Estimates for ideal, clean interfaces

Within estimated r2SCAN+rVV10, yttrium oxyfluoride (0001)/silver molybdate (111) is found to have a work of separation per unit area of 0.6 J/m^2.